# Output of a DFT surrogate for possibly hypothetical materials (not simulated directly)

Zr4ZnCrC2 (space group P-6m2) / ML-r2SCAN / states at the Fermi level 0.48 per eV per atom
Ba2MnAgC (space group P4/mmm, no. 123) / ML-r2SCAN / states at the Fermi level 0.53 per eV per atom
NbAlNiBi2Sb (space group P4/nmm, no. 129) / ML-r2SCAN / states at the Fermi level 0.43 per eV per atom
Hf10Zn4SnAs (space group I4/mcm, no. 140) / ML-r2SCAN / states at the Fermi level 0.8 per eV per atom